Machine-learning estimates (not calculations).

tetragonal AgPdSrSi2 [I-4m2] / ML-r²SCAN / mean linear CTE at 300 K 15 10⁻⁶/K
cubic CdTe [F-43m], In(Cd) / ML-HSE (remark: further charges may be stable) / (0/+) charge transition level above the VBM 1.6 eV
AgTaO3/AgSb0.25Ta0.75O3, pseudomorphic on NdScO3(001) / an ML model of a dielectric-dependent hybrid+SOC (remark: this method failed a lab check) / hole barrier from AgTaO3 into AgTa0.75Sb0.25O3 0.2 eV
W, Pd in dilute solid solution / ML-r²SCAN / dissolution energy from the elemental solute 1.5 eV
a-Hf0.81Al0.12Mg0.07O1.87 / ML-r²SCAN+rVV10 (remark: a learned potential made the glass) / energy of formation ΔEf -3.6 eV/atom
monoclinic IrLu6Se5 [C2/m] / ML-r²SCAN / electron-phonon resistivity at 300 K 125 micro-ohm cm
Rh(100)/Bi2Te3 monolayer junction / ML-r²SCAN+rVV10 with HSE06 band edges (remark: this method failed a lab check) / Schottky barrier height for electrons -0.5 eV
CsTh2As2Sb [P-3m1] / ML-r²SCAN / ΔHf -1.3 eV/atom
orthorhombic Nb7Sc (013) [Immm] / ML-r²SCAN / WF 3.7 eV
amorphous Cu68Pt20Zr12 alloy / ML-r²SCAN (remark: a learned potential made the glass; the modulus is about 15% above a fully relaxed glass's) / Young's modulus 98 GPa
Mg2ZnTeO6 [P21/c] / ML-r²SCAN / bulk modulus K 152 GPa
CoSi2(111)/Sb2Te3 monolayer junction / ML-r²SCAN+rVV10 with HSE06 band edges (remark: this method failed a lab check) / Schottky barrier height for electrons 0.0 eV